Machine-learning estimates, not calculations

surrogate r2SCAN+rVV10 run on TmAu (110) (Pm3̄m) with a Mo₃Si (100) (Pm3̄n) overlayer finished: separation work = 3.05 J/m²